Within ML-r2SCAN, K2PdSi5S12 (space group P4/n) is found to have an electron effective mass along [001] of 2.67 m₀.
Within ML-r2SCAN, Si8Co2Rh (space group C2/m) is found to have a density of 4.88 g/cm³.
Within ML-r2SCAN, HfAu6Al (space group C2/m) is found to have a C_abs/V of a small sphere in water (700–1350 nm) of 3.47 μm²/μm³.
Within ML-r²SCAN+rVV10, Ba2O3S (space group P1) (at T = 300 K) is found to have a median phonon lifetime (heat-carrying modes) of 7.2 ps.